Estimates for ideal, clean interfaces

At the ML-r2SCAN+rVV10 level, Pm-3m ScPd3(110) on Fd-3m LaPt2(110) shows a work of separation of 3.7 J/m². At the ML-r2SCAN+rVV10 level, I4/mcm Mo5Si3(110) on Fm-3m AcH2(110) shows a work of separation of 1.6 J/m². According to ML-r2SCAN+rVV10, Pmmn Cu3Ge(100) on P4/mmm TaRu(110) has a work of separation of 3.6 J/m². At the ML-r2SCAN+rVV10 level, the orthorhombic Ag$_{3}$Sn(001)/tetragonal KAlF$_{4}$(102) interface (remark: this method failed a lab check: work of separation) shows a work of separation of 0.3 J/m².